Machine-learning estimates for real and hypothetical materials.

[ML-r²SCAN+U+rVV10 and HSE06] CoMnS2 (space group P-4m2): largest clamped film e31f = 0.4 C/m²
[ML-r2SCAN] orthorhombic C8H12B2N4O5 (space group P21212, no. 18): largest clamped film e31f = 0.08 C/m²
[ML-r²SCAN+rVV10 and r²SCAN] monoclinic CdGa2Te2Se2 (space group C2, no. 5): largest clamped film e31f = 0.16 C/m²
[ML-r²SCAN+rVV10 and r²SCAN] triclinic MgGa2Te3S (space group P1, no. 1): largest clamped film e31f = 0.17 C/m²
[ML-r2SCAN] alpha-indium iodate: largest clamped film e31f = 0.4 C/m²
[ML-r2SCAN] triclinic La3CdAlPo7 (space group P1, no. 1): largest clamped film e31f = 0.6 C/m²
[ML-r2SCAN] rhombohedral NiRh2SnO6 (space group R3, no. 146): largest clamped film e31f = 0.5 C/m²
[ML-r2SCAN] triclinic GdTiZnBiO6 (space group P1, no. 1): largest clamped film e31f = 1.5 C/m²
[ML-r2SCAN] tetragonal Rb2PbV4O12 (space group I-4, no. 82): largest clamped film e31f = 0.5 C/m²
[ML-r2SCAN] monoclinic Ag2ZnSiSe2S2 (space group C2, no. 5): largest clamped film e31f = 0.35 C/m²
[ML-r²SCAN+rVV10 and r²SCAN] Pb8H4O4Sn (space group C2): largest clamped film e31f = 0.23 C/m²
[ML-r²SCAN+rVV10 and r²SCAN] triclinic selenium monosulfide (SeS) (space group P1, no. 1): largest clamped film e31f = 0.4 C/m²
[ML-r2SCAN] BeZrN2 (space group Pna21): largest clamped film e31f = 1.7 C/m²
[ML-r2SCAN] CaLa2SnO6 (space group R3): largest clamped film e31f = 0.9 C/m²
[ML-r²SCAN and HSE06] orthorhombic Ca2LuCu2GaO7 (space group Ima2, no. 46): largest clamped film e31f = 0.5 C/m²
[ML-r2SCAN] SrGa2Al3TaO11 (space group P63mc): largest clamped film e31f = 0.7 C/m²